Surrogate-model predictions for possibly hypothetical materials (not calculations):

Within ML-r2SCAN, AlMg4Rh in I4/m is found to have a predicted band gap of 0.00 eV.

Within ML-r2SCAN+rVV10, BiPt2Te2 in P63/mmc is found to have a predicted band gap of 0.00 eV.

Ga4Ni3V5 in R-3m was studied in ML-r2SCAN, where its predicted band gap equals 0.00 eV.

IrMnPb2S5 in I-4m2 was studied in ML-r2SCAN, where its predicted band gap equals 0.00 eV.

ScHf7TiN11 in Cm was studied in ML-r2SCAN, where its predicted band gap equals 0.00 eV.

CrGa8MgSe3 in P4/mmm was studied in ML-optB86b-vdW, where its predicted band gap equals 0.00 eV.

Within ML-r2SCAN, B2CoHf2 in Cmmm is found to have a predicted band gap of 0.00 eV.

manganese(III) arsenate in Cmmm was studied in ML-r2SCAN+U, where its predicted band gap equals 0.90 eV.